Machine-learning estimates, not calculations

Crystal  Functional  Remark  Work of separation [J/m²]
interface between Al₃Sc (111) and Ti-terminated Ti₂SC (0001)  ML-r²SCAN+rVV10  this method has passed no lab check, and failed one on pairs that react  3.49
V(110) on GaN(11−20) (wurtzite structure)  ML-r²SCAN+rVV10  this method failed its lab check  3.43
film of YIr₂ (111) on CdZnTe₂ (100) [zincblende (110)]  ML-r²SCAN+rVV10  this method failed a lab check: work of separation  1.83
interface between Sn (100) and YTaO₄ (010)  ML-r²SCAN+rVV10  this method failed a lab check: a work of adhesion's change between two substrates  0.44
film of Ti₃AlC (100) on Pt₂B (0001)  ML-r²SCAN+rVV10  -  4.17
P6/mmm YSi2(10-11) on Pnma LaFeO3(100)  ML-r²SCAN+rVV10  this method failed a lab check: work of separation  1.41
film of Co₂Si (001) on SrCaSi (100)  ML-r²SCAN+rVV10  this method failed a lab check: work of separation  1.68
film of YNiSb (110) on PbTi₃O₇ (100)  ML-r²SCAN+rVV10  -  1.57
film of In (110) on BaTe (100)  ML-r²SCAN+rVV10  this method failed a lab check: work of separation  0.48
film of ErAs (100) on ThO₂ (110)  ML-r²SCAN+rVV10  this method failed a lab check: work of separation  0.97
film of TaS₂ (0001) on LaAsTe (001)  ML-r²SCAN+rVV10  this method failed a lab check: work of separation  0.81
Pm-3n V3Sb(110) on Im-3m Na(110)  ML-r²SCAN+rVV10  -  1.25
film of ZnTe (110) on Sr₂GeSe₄ (010)  ML-r²SCAN+rVV10  -  0.65
film of hexagonal CdS (0001)A on CaAgAs (10-10)  ML-r²SCAN+rVV10  -  1.25
interface between Cr (110) and Mg-terminated KMgF₃ (001)  ML-r²SCAN+rVV10  this method failed a lab check: a work of adhesion's change between two substrates  0.6
film of Ir₂Si (001) on VNi₃ (112)  ML-r²SCAN+rVV10  -  4.35
film of HoRh (100) on Rb₂O (100)  ML-r²SCAN+rVV10  this method failed a lab check: work of separation  0.84
interface between Pb (001) and C54-type TiSi₂ (010)  ML-r²SCAN+rVV10  this method has passed no lab check, and failed one on pairs that react  1.22
film of Zr₅Ge₃ (0001) on RuAl₂ (001)  ML-r²SCAN+rVV10  this method failed a lab check: work of separation  2.83
film of bcc W (100) on NiAl (110)  ML-r²SCAN+rVV10  -  4.25
film of HfSi (001) on 4H SiC (11-20)  ML-r²SCAN+rVV10  this method failed a lab check: work of separation  2.3
film of Hf₃AlN (001) on AlGaAs₂ (001) [zincblende (100)]  ML-r²SCAN+rVV10  this method failed a lab check: work of separation  2.26
film of Bi₄Se₃ (0001) on Ag (110)  ML-r²SCAN+rVV10  -  0.92
interface between RuAl (110) and ZnAl₂O₄ (001)  ML-r²SCAN+rVV10  this method failed a lab check: a work of adhesion's change between two substrates  1.16